Rough figures, taken from calculations and perturbed at random

Crystal & Symmetry & System & Method & Remark & Result \\
\hline
monoclinic HfO₂ & - & Zr_Hf–Cuᵢ complex & approximate HSE06 & - & (3+/2+) charge transition level above the VBM 0.9 eV \\
HfZrO4 & Pc & F on O's site next to Sr on Hf's site, an ordered alloy & approximate HSE06 & - & (-/3-) charge transition level above the VBM 5.17 eV \\
zinc-blende SeZn & - & Niᵢ migration, neutral charge state & approximate HSE06 & - & 3D migration barrier 0.88 eV \\
wurtzite GaN & #186 & Be_Ga–Beᵢ complex & approximate HSE06 & - & binding energy of the complex (Be_Ga′ + Beᵢ•• -> (Be_Ga–Beᵢ)•, positive = bound) 1.9 eV \\
bixbyite O₃Y₂ & - & Nᵢ migration, 3- charge state & approximate HSE06 & In r2SCAN a form with the displaced host atom further from the guest, or the host further rearranged, lies up to 0.3 eV below the lowest compact form & 3D migration barrier 1.79 eV \\
4H-SiC & P63mc & interstitial F next to interstitial F & approximate HSE06 & the host may rearrange around F_i–F_i(+2) & binding energy of the complex (Fᵢ• + Fᵢ• -> (Fᵢ–Fᵢ)••, positive = bound) 1.52 eV \\
alpha-quartz O₂Si & - & C_Si–S_O complex & approximate HSE06 & C_Si–S_O(-2) can rearrange into a lower defect; some electrons of C_Si–S_O(-2) may be the host's own; C_Si–S_O can rearrange into a lower defect; the host may rearrange around C_Si–S_O(-2); some electrons of C_Si(-2) may be the host's own; the host may rearrange around C_Si(-2) & binding energy of the complex (C_Si′′ + S_O× -> (C_Si–S_O)′′, positive = bound) 1.81 eV \\
sapphire (Al₂O₃) & - & C_Al–C_Al complex & approximate HSE06 & the host may rearrange around C_Al–C_Al(0); C_Al–C_Al(0) may not be converged & (2+/0) charge transition level above the VBM 2.88 eV \\
bulk 2H-MoS₂ & - & Beᵢ migration, 2+ charge state & approximate r2SCAN & - & energy barrier for migration within the (0 0 1) plane 1.09 eV \\
c-BN & - & S_N–Va_B complex & approximate HSE06 & - & binding energy of the complex (Fermi level in the middle of the gap, positive = bound) 4 eV \\
zinc-blende AsGa & #216 & B_Ga–Be_Ga complex & approximate HSE06 & - & binding energy of the complex (Fermi level in the middle of the gap, positive = bound) -0.17 eV \\
wurtzite AlN & P63mc & Ca on Al's site next to Li on Al's site & approximate HSE06 & - & binding energy of the complex (Ca_Al′ + Li_Al′ -> (Ca_Al–Li_Al)′′, positive = bound) -0.19 eV \\
m-O₂Zr & - & C_O–Ta_Zr complex & approximate HSE06 & - & (5+/-) charge transition level above the VBM 2.41 eV \\
beta-Ga₂O₃ & #12 & Mg_Ga–S_O complex & approximate HSE06 & - & binding energy of the complex (Mg_Ga′ + S_O•• -> (Mg_Ga–S_O)•, positive = bound) 0.9 eV \\
rhombohedral LaAlO3 & R-3c & Si on Al's site next to Sr on La's site & approximate HSE06 & - & binding energy of the complex (Si_Al• + Sr_La′ -> (Si_Al–Sr_La)×, positive = bound) 0.3 eV \\
cubic AsB & - & Va_As–Hᵢ complex & approximate HSE06 & v_As–H_i(0) can rearrange into a lower defect; v_As–H_i can rearrange into a lower defect & (+/0) charge transition level above the VBM 0.69 eV \\